ML-r2SCAN gives Ir₂P₂Y in I4/mmm a Debye temperature from the mean lattice vibrational frequency of 393 K.
ML-r2SCAN gives Al8SbP7 in F-43m a predicted bandgap volume deformation potential α_V of 1.7 eV.
ML-r²SCAN+U shifted to the HSE06 gap predicts that Fr2Fe2P3O8F7 in Aea2 has an Abbe number of 34.
ML-r2SCAN predicts that CaAlVO5 in C2/c has an energy separation between the two highest valence bands of 0.18 eV.